Estimates, from a fitted model

For each compound: ML-estimated refractive index; ML-estimated coefficient of thermal conductivity [W m⁻¹ K⁻¹]
LiAlS2 | 2.05 10
BeCoSiO4(OH) (P21/c) | 1.82 4.7
CsSc(SiO3)2 | 1.69 3.0
HgGe2N2 | 2.62 8
SrMgTiO4 | 2.06 2.9
NaGaSnO4 | 1.81 5.0
K2NiW2O14H12 | 1.66 1.4
TlAlTiO4 | 1.98 2.0
CsGeF3 | 1.51 0.9
Nd6Y3BrO13 | 2.00 2.1
Br0.02K0.98CO2 | 1.53 1.9
CrZn(NiO2)4 | 2.27 4.4
CaSiP2 | 2.98 7.7
Cs2NiF4 | 1.49 1.4
K2Mn2W3O12 | 1.84 2.0
Ba2CuO3 (Immm) | 2.36 2.0